Read every value below as a machine-learned estimate of what the stated method would give, not as a calculation or measurement. Some random noise has been added.

The surrogate r²SCAN data give the relaxed separation energy per unit area for corundum-structured Al2O3(11-20) coated with Ta(110), with 1.3e15 C atoms per square centimetre at the boundary (remark: not checked against measurements) as about 1.2 J/m².
Surrogate r²SCAN relaxed work of separation (impurity left on the energetically preferred surface) for Ni2Si(100) coated with Cr(110), with 1.2e15 Si atoms per square centimetre at the boundary (remark: not checked against measurements): about 3.1 J/m².
The surrogate r²SCAN prediction for the relaxed work of separation (cost per unit area of detaching the film, with the impurity on the more favourable face) of the Ni(111)/SnO2(100) interface with B at 9.9 atoms per nm² (remark: not checked against measurements) is about 2.7 J/m².
[surrogate r2SCAN+rVV10] The relaxed adhesion energy (work per area to split the interface, minimized over which surface keeps the impurity) for a layer of RuAl(110) on a substrate of YOF(0001) with 13.1 atoms/nm² of Cr sandwiched between them (remark: this method failed a lab check: a work of adhesion's change between two substrates) is 0.9 J/m².
For a system consisting of Cu(001) bonded to VSi-terminated V3Si(001) with a sheet density of 5.7e14 F atoms per cm² in between (remark: this method has passed no lab check, and failed one on pairs that react), the surrogate r2SCAN+rVV10 work of separation after relaxation is 1.2 J/m².
The surrogate r²SCAN value of the work of adhesion (energy per area to part the interface into relaxed surfaces, leaving the impurity where the energy is lower) for the Mo(110)/Mo-terminated SrMoO3(001) stack with an amount of F equivalent to 0.44 ML between the layers (remark: not checked against measurements) is 1.0 J/m².
The surrogate r²SCAN prediction for the relaxed separation energy per unit area of Si-terminated W5Si3(110) coated with Sb(0001), with 8.2 atoms of Mn per square nanometre at the boundary (remark: not checked against measurements) is 2.1 J/m².
Method: surrogate r²SCAN; property: work of separation after relaxation; structure: the In(101)/MoSi-terminated Mo3Si(001) junction incorporating B at a coverage of 1/4 ML (remark: not checked against measurements); value: 1.86 J/m².
At the surrogate r2SCAN+rVV10 level, the work of adhesion (energy per area to part the interface into relaxed surfaces, leaving the impurity where the energy is lower) for Cr(110) on rock salt-structured TaN(110) with O at a dose of 4.9e14 cm^-2 between them (remark: this method has passed no lab check, and failed one on pairs that react) is 2.48 J/m².
The work of adhesion (energy per area to part the interface into relaxed surfaces, leaving the impurity where the energy is lower) for a film of TiAl(101) on ZrO2-terminated BaZrO3(001) with N at a coverage of 0.71 ML at the interface (remark: not checked against measurements), according to surrogate r²SCAN, is about 1.3 J/m².
The separation energy per unit area (after relaxation, impurity kept on the side that minimizes the energy) for the Al(001)/MgB2(10-11) junction incorporating O at 0.62 monolayer coverage (remark: this method has passed no lab check, and failed one on pairs that react), according to surrogate r2SCAN+rVV10, is 1.6 J/m².
For a system consisting of the Pd(111)/SrSnO3(001) junction incorporating O at a coverage of 0.43 ML (remark: this method failed a lab check: a work of adhesion's change between two substrates), the surrogate r2SCAN+rVV10 relaxed separation work (lower of the values for leaving the impurity on the film or on the substrate) is 1.21 J/m².
In the case of Cr(110) on Zr-terminated SrZrO3(101) with H at an areal density of 6.0 nm^-2 where the two meet (remark: this method failed a lab check: a work of adhesion's change between two substrates), the relaxed separation energy per unit area from surrogate r2SCAN+rVV10 is about 1.4 J/m².
